These calculated values have been blurred a little, so none is exact.

For an In0.3125Al0.6875As0.3125P0.375Sb0.3125/InP heterostructure, coherently strained to (001)-oriented InP, we find the approximate HSE06 + spin-orbit coupling barrier height for electrons going from In0.3125Al0.6875As0.3125P0.375Sb0.3125 to InP to be about -0.24 eV.
The approximate HSE06 + spin-orbit coupling prediction for the barrier height for electrons going from GaAs0.875P0.125 to In0.75Ga0.25P of GaAs0.875P0.125/In0.75Ga0.25P on GaAs(001) is about -0.07 eV.
Entry for an InP/InxGa1−xAs (x = 0.4375) heterostructure, coherently strained to (001)-oriented InP: approximate HSE06 + spin-orbit coupling barrier height for electrons going from InP to In0.4375Ga0.5625As = -0.43 eV.
The approximate HSE06 + spin-orbit coupling number for the barrier height for electrons going from InP to In0.625Ga0.375As0.4375P0.5625 of an InP/In0.625Ga0.375As0.4375P0.5625 heterostructure, coherently strained to (001)-oriented InP is -0.35 eV.
Turning to an AlAs1−xPx (x = 0.4375)/GaAs heterostructure, coherently strained to (110)-oriented GaAs, the approximate HSE06 + spin-orbit coupling barrier height for electrons going from AlAs0.5625P0.4375 to GaAs amounts to about 0.0 eV.
For a system consisting of an In0.125Al0.625Ga0.25N/GaN heterostructure, coherently strained to (10−10)-oriented GaN, the approximate HSE06 + spin-orbit coupling barrier height for electrons going from In0.125Al0.625Ga0.25N to GaN is -0.14 eV.
Modelling Sr0.5Pb0.5Zr0.75Ti0.25O3/AgTaO3 on NdScO3(001) (remark: this method failed a lab check: barrier for electrons) with approximate dielectric-dependent hybrid + spin-orbit coupling, one finds that the barrier height for electrons going from Sr0.5Pb0.5Zr0.75Ti0.25O3 to AgTaO3 is about -0.65 eV.
Within approximate HSE06 + spin-orbit coupling, the barrier height for electrons going from In0.4375Al0.5625P to Al0.75Ga0.25As for an InxAl1−xP (x = 0.4375)/AlxGa1−xAs (x = 0.75) heterostructure, coherently strained to (110)-oriented Al0.75Ga0.25As comes to 0.0 eV.
This section concerns GaAs0.5Sb0.5/In0.25Al0.75As0.8125Sb0.1875 on InP(001), whose barrier height for electrons going from GaAs0.5Sb0.5 to In0.25Al0.75As0.8125Sb0.1875 in approximate HSE06 + spin-orbit coupling is 0.18 eV.
Going by approximate HSE06 + spin-orbit coupling, the barrier height for electrons going from GaAs0.3125Sb0.6875 to GaSb for a GaAs1−xSbx (x = 0.6875)/GaSb heterostructure, coherently strained to (001)-oriented GaSb should be about 0.37 eV.
Question: For an AlxGa1−xP (x = 0.125)/AlxGa1−xP (x = 0.25) heterostructure, coherently strained to (001)-oriented GaP, what is the barrier height for electrons going from Al0.125Ga0.875P to Al0.25Ga0.75P in approximate HSE06 + spin-orbit coupling? Answer: about -0.10 eV.
[approximate dielectric-dependent hybrid + spin-orbit coupling] The barrier height for electrons going from β-AlGaO3 to β-Al1.25Ga0.75O3 for a β-AlGaO3/β-(AlxGa1−x)2O3 (x = 0.625) heterostructure, coherently strained to (−201)-oriented β-Al0.25Ga1.75O3 is 0.20 eV.
Checked the approximate HSE06 + spin-orbit coupling barrier height for electrons going from In0.6875Al0.3125Sb to InSb for an InxAl1−xSb (x = 0.6875)/InSb heterostructure, coherently strained to (001)-oriented InSb and got about -0.35 eV.
For a Si1−xGex (x = 0.15625)/Si1−xGex (x = 0.5) heterostructure, coherently strained to (110)-oriented Si, the approximate HSE06 + spin-orbit coupling barrier height for electrons going from Si0.84375Ge0.15625 to Si0.5Ge0.5 is 0.20 eV.
Within approximate HSE06 + spin-orbit coupling, the barrier height for electrons going from In0.5Al0.5P to Al0.625Ga0.375P0.75Sb0.25 for an InxAl1−xP (x = 0.5)/Al0.625Ga0.375P0.75Sb0.25 heterostructure, coherently strained to (001)-oriented GaAs comes to about -0.17 eV.
The approximate HSE06 + spin-orbit coupling prediction for the barrier height for electrons going from In0.1875Al0.3125Ga0.5As to In0.0625Al0.9375As0.5625P0.4375 of In0.1875Al0.3125Ga0.5As/In0.0625Al0.9375As0.5625P0.4375 on GaAs(001) is about -0.2 eV.
